README: all listed values are machine-learned estimates of what the stated method would give and should not be cited as calculations or measurements. Some random noise has been added.

Our ML-predicted HSE06 estimate of the binding energy for BN (F-43m) containing interstitial F and the Co_i defect as nearest neighbours (remark: all defects neutral) is 4.63 eV.
In the ML-predicted r2SCAN description of the Sn-on-Si substitution at the interface of SiGe(001) with an overlayer of amorphous Dy2O3 (remark: an idealized interface; a learned potential made the glass), the interfacial segregation energy (energy at the preferred interface site, taking the semiconductor interior as zero) is about -0.2 eV.
Based on ML-predicted r2SCAN, the relaxed interfacial work of separation for the Ru(0001)/rutile-type OsO2(110) interface with 3.3 O atoms per square nanometre (remark: not checked against measurements) is estimated at 1.5 J/m².
Within ML-predicted HSE06, the capture energy (drop in energy on adding one neutral interstitial to the neutral cluster) for one Pt atom in an interstitial position trapped by a complex of one vacancy and one Be on adjoining lattice sites in Ge comes to 3.8 eV.
For one Ag atom in an interstitial position at the interface of W5Si3 on Si(111) (remark: an idealized interface), the segregation energy per dopant atom expected from ML-predicted r2SCAN is -2.29 eV.
Density functional theory with ML-predicted HSE06 puts the pair binding strength (energy by which the neutral pair lies below its separate neutral constituents) for Se at a site normally held by Si and a substitutional Ru atom on neighbouring sites in silicon at 1.83 eV.
Property: total association energy (energy released when the vacancy and all dopants come together, all species neutral); system: a single BiGeV defect in silicon; ML-predicted HSE06 value: about 3.0 eV.
Going by ML-predicted r2SCAN, the segregation energy per dopant atom for the Zn interstitial at the Si(110) face beneath a layer of RhSi (remark: an idealized interface) should be -2.00 eV.
